Estimates, from a fitted model

Columns: ML-estimated formation enthalpy per atom [eV/atom]; ML-estimated tensile modulus [GPa]; ML-estimated melting point [kelvins]; ML-estimated Debye temperature Θ_D [kelvin]; ML-estimated volume per atom V₀ [Å^3]
CaLi2O2 [P-3m1, trigonal]: -2.55 156 1843 714 10.7
W2Re3K3O18: -1.94 62 990 250 15.2
ErFO: -4.23 192 2379 402 12.8
RbCoO2: -1.47 72 1419 308 16.3
AuAs10 [P-1, triclinic]: 0.02 59 726 224 23
TaGeF7: -2.92 32.0 513 213 14.5
Al3Ag10F19: -2.16 49.1 889 247 13.2
CeSi2O6: -3.31 127 1592 470 13.3
BiSe0.5S0.5I: -0.38 29.8 800 131 31
Al9Ta2: -0.24 223 1666 514 16.2
Te3Nb: -0.43 60 1326 187 27
Ga3Ca8 [P-1, triclinic]: -0.33 36.4 1032 266 33
AlCaGeO4F: -3.08 170 1778 583 11.3
Te0.089IrS0.801: -0.32 161 1659 258 16.5
Fe3Y5: -0.06 54 1169 236 24
CoHfGe2: -0.56 202 1612 359 15.5
RuPt2: 0.01 343 2080 356 14.5
Rh2Se3 [Pbcn, orthorhombic]: -0.46 144 1344 314 17.8
MnTl4Se8: -0.32 30.1 746 136 28
Li2Ti3O7: -3.10 171 1599 654 10.8
Al3Sr2: -0.27 67 1175 324 27
Ba3O4: -2.59 72 1590 260 19.5
Zn5Sc: -0.32 147 1164 385 16.1
Ru2Mg [Fd-3m, cubic]: -0.01 157 1730 340 15.4